## Be2RbH5 [P4132, No. 213]
ML-r2SCAN + SOC results
conduction spin splitting: 0.1 meV

## C15H9Br2NO3 [P-1]
ML-r2SCAN + SOC results
conduction spin splitting: 0.0 meV

## YNaOTe [P4/nmm]
ML-r2SCAN + SOC results
conduction spin splitting: 0.0 meV

## N13H22O4 [P-1, No. 2]
ML-r2SCAN + SOC results
conduction spin splitting: 0.0 meV

## C7H12Ag3Ti3O6Se [P-1, No. 2]
ML-r2SCAN + SOC results
conduction spin splitting: 0.0 meV

## Pb4AgTh4Li7Se16 [P21/m, No. 11]
ML-r2SCAN + SOC results
conduction spin splitting: 0.0 meV

## chalcopyrite SnBeN2
ML-r2SCAN + SOC results
conduction spin splitting: 0.0 meV

## C7H9HgOS [P21/c, No. 14]
ML-r2SCAN + SOC results
conduction spin splitting: 0.0 meV

## TaH6Zr2O2Br3 [P-1]
ML-r2SCAN + SOC results
conduction spin splitting: 0.0 meV

## Na2H2Te [C2/c]
ML-r2SCAN + SOC results
conduction spin splitting: 0.0 meV

## CuYOSe [Pmmn, No. 59]
ML-r2SCAN + SOC results
conduction spin splitting: 0.0 meV

## Hf2GeSiO8 [I-4, No. 82]
ML-r2SCAN + SOC results
conduction spin splitting: 12.8 meV

## HfNa2OS2 [P21/c, No. 14]
ML-r2SCAN + SOC results
conduction spin splitting: 0.0 meV

## Zn3MgO4 [Cmcm, No. 63]
ML-r2SCAN + SOC results
conduction spin splitting: 0.0 meV

## Ba10V6O24S [P-3, No. 147]
ML-r2SCAN + SOC results
conduction spin splitting: 0.0 meV

## CaK3Cs3Br8 [R-3m, No. 166]
ML-r2SCAN + SOC results
conduction spin splitting: 0.0 meV